Estimates, from a fitted model

Columns: ML-estimated bandgap [electronvolts]; ML-estimated volume per atom [Å³/atom]
Li1.5Ag1.5P, 1.18, 16.53
Y2FeF8, 4.10, 13.41
Ca0.02Mg0.98O, 7.69, 9.41
Mg0.41Mn0.59SiN2, 3.69, 10.74
RbNdSe1.92Te0.08 (R-3m), 2.75, 32.3
Hg0.95Ba0.05S2, 2.03, 23.6
SnS0.95Se0.05, 1.10, 24.5
CsBaSb4PS10, 2.09, 27.0
Sc2BN3, 2.92, 10.83
CsBiO2, 2.90, 23.7
Bi6Se5S14F10, 1.53, 21.4
LiGaGeSe4 (P21/c), 2.39, 24.6
DyS8ScV2, 1.31, 21.6
ZnCo(SCN)4, 3.38, 18.74
Ba3Er2As0.8P3.2S16, 3.07, 24.7
Cs0.2Na0.8Ce2Ag3Te5, 0.96, 30.0
Cs3Sb1.89Bi0.11Cl9, 2.89, 33.2
Cd9Cs2S7Se3, 2.22, 27.6
Bi0.95Sb0.05SI, 1.60, 30.1
CsNb3S2O12, 3.45, 15.25
TlAsP2S7, 2.34, 24.3
RbDyMn0.04Zn0.96Te3, 1.67, 34.0
EuCuTaS3, 0.98, 19.78
NaCeIn4Se8 (Fddd), 1.53, 27.1
Lu0.3Pr0.7VO4 (I41/amd), 3.42, 14.15
AlCdO2, 2.81, 12.01
PSeCl, 2.59, 26.4
Al0.9979Fe0.0021N, 6.01, 10.37
SrAg2GeSe4, 1.38, 25.3
SrSiCu2Se4 (P3221), 2.54, 23.1
Cs4Ce2CuCl12, 3.10, 32.5
SbAsSe3, 1.31, 25.9